{"formula": "Ti3Cu2Al", "sg": "P4/mmm", "xc": "ML-r2SCAN", "single-crystal elastic constant C11 [GPa]": 190}
{"formula": "Ag3Au2Zn2Ge4", "sg": "Immm", "xc": "ML-r2SCAN", "single-crystal elastic constant C11 [GPa]": 114}
{"formula": "Gd15Si2Sb3Pt14", "sg": "I4/mcm", "xc": "ML-r2SCAN", "single-crystal elastic constant C11 [GPa]": 152}
{"formula": "Ba₃CaCu₄AgPb₄", "sg": "I4/mmm", "xc": "ML-r2SCAN", "single-crystal elastic constant C11 [GPa]": 75}
{"formula": "RaCaCdSb₂", "sg": "Cmc2₁", "xc": "ML-r²SCAN+rVV10 and r²SCAN", "single-crystal elastic constant C11 [GPa]": 80}
{"formula": "ordered Cr₂W₀.₅Mo₂.₅", "sg": "P4/mmm", "xc": "ML-r2SCAN", "single-crystal elastic constant C11 [GPa]": 475}
{"formula": "NiMn₇I₁₂", "sg": "R3̄", "xc": "ML-r²SCAN+rVV10", "single-crystal elastic constant C11 [GPa]": 41}
{"formula": "Zr2Co12P7", "sg": "P4/mmm", "xc": "ML-r2SCAN", "single-crystal elastic constant C11 [GPa]": 385}
{"formula": "MgGeCu3", "sg": "P-31m", "xc": "ML-r2SCAN", "single-crystal elastic constant C11 [GPa]": 172}
{"formula": "Zr₂Ge", "sg": "P4/nmm", "xc": "ML-r2SCAN", "single-crystal elastic constant C11 [GPa]": 182}
{"formula": "Y₂Mn₂O₃", "sg": "C2/m", "xc": "ML-r2SCAN", "single-crystal elastic constant C11 [GPa]": 188}
{"formula": "Tb₄Y₂Co₃Ni₂B₁₂", "sg": "Pbam", "xc": "ML-r2SCAN", "single-crystal elastic constant C11 [GPa]": 344}
{"formula": "Li₅Ba₃Cu₂", "sg": "P4/mbm", "xc": "ML-r2SCAN", "single-crystal elastic constant C11 [GPa]": 25}
{"formula": "Tm₄PdIn", "sg": "P4/mmm", "xc": "ML-r2SCAN", "single-crystal elastic constant C11 [GPa]": 107}
{"formula": "TiMnGe", "sg": "P6̄2m", "xc": "ML-r2SCAN", "single-crystal elastic constant C11 [GPa]": 214}
{"formula": "Ca₂Zn₂₀Au₁₃", "sg": "P4/mmm", "xc": "ML-r2SCAN", "single-crystal elastic constant C11 [GPa]": 135}
{"formula": "YMg₂NbO₆", "sg": "R3", "xc": "ML-r²SCAN+U", "single-crystal elastic constant C11 [GPa]": 282}
{"formula": "Ti₃RhZr₃Sn₂", "sg": "P6̄2m", "xc": "ML-r2SCAN", "single-crystal elastic constant C11 [GPa]": 196}
{"formula": "NaHf₂(PO₄)₃", "sg": "R3̄c", "xc": "ML-r2SCAN", "single-crystal elastic constant C11 [GPa]": 200}
{"formula": "Ca₄Mo₃Ge", "sg": "Pmm2", "xc": "ML-r2SCAN", "single-crystal elastic constant C11 [GPa]": 88}
{"formula": "ordered Li₃Sn₀.₅Ge₄.₅", "sg": "Pmmn", "xc": "ML-r2SCAN", "single-crystal elastic constant C11 [GPa]": 94}
{"formula": "Sr₂LaRuO₆", "sg": "C2/m", "xc": "ML-r²SCAN+U", "single-crystal elastic constant C11 [GPa]": 224}
{"formula": "Ni₉ZnN₂", "sg": "P4/mmm", "xc": "ML-r2SCAN", "single-crystal elastic constant C11 [GPa]": 322}
{"formula": "Mg2ZnAl", "sg": "Cm", "xc": "ML-r2SCAN", "single-crystal elastic constant C11 [GPa]": 94}
{"formula": "Ta₂NiRh₂", "sg": "Cmc2₁", "xc": "ML-r2SCAN", "single-crystal elastic constant C11 [GPa]": 360}
{"formula": "Y3Co2Ag", "sg": "P4/mmm", "xc": "ML-r2SCAN", "single-crystal elastic constant C11 [GPa]": 134}
{"formula": "ErZn2Ge2", "sg": "P-3m1", "xc": "ML-r2SCAN", "single-crystal elastic constant C11 [GPa]": 126}
{"formula": "ZrZn₅RuRh₄", "sg": "Cmm2", "xc": "ML-r2SCAN", "single-crystal elastic constant C11 [GPa]": 277}
{"formula": "LaPbCuAl₅", "sg": "Imm2", "xc": "ML-r2SCAN", "single-crystal elastic constant C11 [GPa]": 127}
{"formula": "Mg2V2SiGeS8", "sg": "Cm", "xc": "ML-r²SCAN+rVV10", "single-crystal elastic constant C11 [GPa]": 118}
{"formula": "CdAg4In", "sg": "F-43m", "xc": "ML-r2SCAN", "single-crystal elastic constant C11 [GPa]": 102}
{"formula": "Mn₂Te₃IrO₁₂", "sg": "C2/m", "xc": "ML-r²SCAN+U", "single-crystal elastic constant C11 [GPa]": 218}